P4/mbm Hf3Si2(100) on P4mm PbTiO3(100) was studied in ML-r2SCAN+rVV10 with HSE06 band edges (remark: this method failed a lab check), where its n-SBH equals 0.29 eV.
Within ML-r2SCAN+rVV10 with HSE06 band edges, monoclinic gallium telluride (201̄) covered by cubic TaIr₃(110) (remark: this method failed a lab check) is found to have an n-SBH of 1.04 eV.
Within ML-r2SCAN+rVV10 with HSE06 band edges, monoclinic HZO(001) [ferroelectric hafnia (100)] covered by orthorhombic Pd₂B(110) (remark: this method failed a lab check) is found to have an n-SBH of 1.58 eV.
Within ML-r2SCAN+rVV10 with HSE06 band edges, cubic mercuric fluoride (110) covered by hexagonal cobalt(0001) (remark: this method failed a lab check) is found to have an n-SBH of -0.16 eV.
trigonal BaMg₂P₂(101̄1) covered by hexagonal tantalum diboride (101̄1), coincidence cell 2 was studied in ML-r2SCAN+rVV10 with HSE06 band edges (remark: this method failed a lab check), where its n-SBH equals 0.40 eV.
Within ML-r2SCAN+rVV10 with HSE06 band edges, I4/mmm TiGa3(001) on I4/m Ba2CaWO6(001) (remark: this method failed a lab check) is found to have an n-SBH of 0.58 eV.
Within ML-r2SCAN+rVV10 with HSE06 band edges, tetragonal lutetium orthovanadate (110) covered by orthorhombic yttrium monosilicide (001) (remark: this method failed a lab check) is found to have an n-SBH of 0.35 eV.
titanium dioxide (112) [I4₁/amd] covered by cubic actinium dihydride (110) was studied in ML-r2SCAN+rVV10 with HSE06 band edges (remark: this method failed a lab check), where its n-SBH equals 0.17 eV.
Within ML-r2SCAN+rVV10 with HSE06 band edges, tetragonal Ba₃TiS₅(001) covered by β-DyH₂(111) (remark: this method failed a lab check; 4f levels left out) is found to have an n-SBH of 0.21 eV.
Within ML-r2SCAN+rVV10 with HSE06 band edges, AgSbBr₆(110) [Ia3̄] covered by face-centered cubic aluminum(100) (remark: this method failed a lab check) is found to have an n-SBH of -0.11 eV.
chalcopyrite CuBS₂(110) covered by cubic niobium-germanium(100) was studied in ML-r2SCAN+rVV10 with HSE06 band edges (remark: this method failed a lab check), where its n-SBH equals 1.31 eV.
Within ML-r2SCAN+rVV10 with HSE06 band edges, cubic aluminum arsenide (110) covered by cubic Laves phase MgCu₂(100) (remark: this method failed a lab check) is found to have an n-SBH of 0.85 eV.
Within ML-r2SCAN+rVV10 with HSE06 band edges, m-LaVO₄(010) covered by hexagonal titanium monoselenide (101̄0) (remark: this method failed a lab check) is found to have an n-SBH of 0.65 eV.
cubic strontium fluoride (111) covered by delafossite PtCoO₂(0001) was studied in ML-r2SCAN+rVV10 with HSE06 band edges (remark: this method failed a lab check), where its n-SBH equals 2.97 eV.
cubic lead sulfide (111) covered by hexagonal dihafnium sulfide (101̄2) was studied in ML-r2SCAN+rVV10 with HSE06 band edges (remark: this method failed a lab check), where its n-SBH equals -0.32 eV.
high-temperature barium germanate (001) covered by body-centered cubic molybdenum(110) was studied in ML-r2SCAN+rVV10 with HSE06 band edges (remark: this method failed a lab check), where its n-SBH equals 0.50 eV.
Within ML-r2SCAN+rVV10 with HSE06 band edges, I4/mmm MoSi2(101) on Pnma Sb2S3(100) (remark: this method failed a lab check) is found to have an n-SBH of 0.65 eV.
antiferroelectric lead zirconate (001) covered by orthorhombic Pd₂B(110) was studied in ML-r2SCAN+rVV10 with HSE06 band edges (remark: this method failed a lab check), where its n-SBH equals 1.37 eV.
R-3m SrSn2As2(0001) on R-3c ScBO3(10-11) was studied in ML-r2SCAN+rVV10 with HSE06 band edges (remark: this method failed a lab check), where its n-SBH equals 2.10 eV.
Within ML-r2SCAN+rVV10 with HSE06 band edges, orthorhombic red lead (110) covered by fcc copper(111) (remark: this method failed a lab check) is found to have an n-SBH of 0.24 eV.
Within ML-r2SCAN+rVV10 with HSE06 band edges, Pm-3m MgPd(110) on I41/a BaWO4(001) (remark: this method failed a lab check) is found to have an n-SBH of 1.24 eV.
trigonal lanthanum oxyselenide (0001) covered by ζ-Fe2N-type ditungsten carbide (101) was studied in ML-r2SCAN+rVV10 with HSE06 band edges (remark: this method failed a lab check), where its n-SBH equals 0.99 eV.
Within ML-r2SCAN+rVV10 with HSE06 band edges, cubic SiGe(110) covered by inverse perovskite Ti₃InN(100) (remark: this method failed a lab check) is found to have an n-SBH of 0.85 eV.
Within ML-r2SCAN+rVV10 with HSE06 band edges, trigonal hafnium disulfide (0001) covered by CsCl-type HoMg(111) (remark: this method failed a lab check; 4f levels left out) is found to have an n-SBH of 0.22 eV.